ML estimates for known or invented materials

[ML-DFT (r2SCAN)] barium selenate (No. 88): estimated minimum vertical gap between the valence and conduction bands = 4.9 eV
[ML-hybrid DFT (HSE06)] C₂₂H₄₂N₄MnO₆ (No. 2): estimated minimum vertical gap between the valence and conduction bands = 4.2 eV
[ML-r2SCAN+rVV10] In2Sc2PaS6 (C2/m): estimated minimum vertical gap between the valence and conduction bands = 0.4 eV
[ML-r2SCAN+rVV10] ZrSO₅ (No. 129): estimated minimum vertical gap between the valence and conduction bands = 4.0 eV
[ML-hybrid DFT (HSE06)] NaLa3GeS7 (P63): estimated minimum vertical gap between the valence and conduction bands = 3.2 eV
[ML-r2SCAN+rVV10] C₅H₆I₂OSe (No. 14): estimated minimum vertical gap between the valence and conduction bands = 2.0 eV
[ML-hybrid DFT (HSE06)] Zr₂N₂O (No. 62): estimated minimum vertical gap between the valence and conduction bands = 2.0 eV
[ML-DFT (r2SCAN)] K₁₀Ag₅H₃S₂O₄ (No. 2): estimated minimum vertical gap between the valence and conduction bands = 2.2 eV
[ML-r2SCAN+rVV10] N₂TeS₂ (No. 12): estimated minimum vertical gap between the valence and conduction bands = 1.4 eV
[ML-hybrid DFT (HSE06)] C₈H₁₆Cl₂O₄Pu (No. 2): estimated minimum vertical gap between the valence and conduction bands = 2.9 eV
[ML-hybrid DFT (HSE06)] Ag₂PoBr₄ (No. 87): estimated minimum vertical gap between the valence and conduction bands = 2.9 eV
[ML-DFT (r2SCAN)] BaPaS₄ (No. 5): estimated minimum vertical gap between the valence and conduction bands = 1.2 eV
[ML-DFT (r2SCAN)] cesium arsenide (No. 194): estimated minimum vertical gap between the valence and conduction bands = 0.4 eV
[ML-hybrid DFT (HSE06)] Li₃Ga₂As₃ (No. 186): estimated minimum vertical gap between the valence and conduction bands = 1.1 eV
[ML-r2SCAN+rVV10] AuP₁₀ (No. 2): estimated minimum vertical gap between the valence and conduction bands = 1.2 eV
[ML-r2SCAN+rVV10] WAsGeSe2 (P3m1): estimated minimum vertical gap between the valence and conduction bands = 0.9 eV
[ML-DFT (r2SCAN)] Cs₂BaZn₂S₃O₅ (No. 82): estimated minimum vertical gap between the valence and conduction bands = 3.5 eV
[ML-DFT (r2SCAN)] CuTcO3 (R3c): estimated minimum vertical gap between the valence and conduction bands = 0.6 eV
[ML-hybrid DFT (HSE06)] SrBeOTe (No. 63): estimated minimum vertical gap between the valence and conduction bands = 3.1 eV
[ML-r2SCAN+rVV10] LiSbSe₂ (No. 227): estimated minimum vertical gap between the valence and conduction bands = 1.5 eV
[ML-hybrid DFT (HSE06)] ordered Hg₀.₂₅Cd₀.₇₅Te (No. 79): estimated minimum vertical gap between the valence and conduction bands = 1.1 eV
[ML-r2SCAN+rVV10] CsSn2Cl5 (P1): estimated minimum vertical gap between the valence and conduction bands = 3.2 eV
[ML-DFT (r2SCAN)] SnTaO4 (Pna21): estimated minimum vertical gap between the valence and conduction bands = 2.4 eV
[ML-r2SCAN+U+rVV10] FeNb₂F₁₂ (No. 74): estimated minimum vertical gap between the valence and conduction bands = 2.0 eV